Estimated by a model fitted to DFT

P6/mmm YbSi2(11-21) on P63/mmc MoS2(0001) by estimated r2SCAN+rVV10 (remark: this method failed a lab check: work of separation) -> work of separation 0.92 J m⁻²